In3 Pd5 Rh1 in No. 193 by ML-r²SCAN => shear modulus μ 39.9 GPa